Predictions of a model fitted to DFT (not calculations)

According to ML-r²SCAN, the (0001) surface of Re7Ir (space group P-3m1) has a surface energy per unit area of 2.87 J/m2.
At the ML-r²SCAN level, the (212) surface of Y$_4$Fe$_{14}$Co$_7$Ir$_{38}$ intermetallic (space group #2) shows a surface energy per unit area of 2.37 J/m2.
At the ML-GGA-PBEsol level, TiMn$_4$Cu$_2$Ni$_{18}$Te$_5$ (110) (space group #71) shows a surface energy per unit area of 1.11 J/m2.
At the ML-r²SCAN level, the (110) surface of Tm$_3$Ni$_3$Al intermetallic (space group #63) shows a surface energy per unit area of 1.48 J/m2.